{"formula": "Zn2(SO4)(OH)2", "sg": "C2/c, no. 15", "xc": "ML-DFT-HSE06", "refraction index": 1.62}
{"formula": "YAgSn2Se4", "sg": "P2/m, no. 10", "xc": "ML-r2SCAN and r2SCAN+rVV10", "refraction index": 3.7}
{"formula": "SiSeO4", "sg": "P1", "xc": "ML-r2SCAN, of the electrons alone, at long wavelengths", "refraction index": 1.63}
{"formula": "Y2HfGeTe6", "sg": "C2/m, no. 12", "xc": "ML-r2SCAN, of the electrons alone, at long wavelengths", "refraction index": 3.5}
{"formula": "CdZnF4", "sg": "P1, no. 1", "xc": "ML-DFT-r2SCAN", "refraction index": 1.58}
{"formula": "PbOSe", "sg": "P213", "xc": "ML-DFT-HSE06", "refraction index": 2.9}
{"formula": "RbC4O3N2H4Cl", "sg": "I-4m2, no. 119", "xc": "ML-DFT-r2SCAN", "refraction index": 1.59}
{"formula": "Ca6GaN5", "sg": "P63/mcm", "xc": "ML-DFT-r2SCAN", "refraction index": 2.3}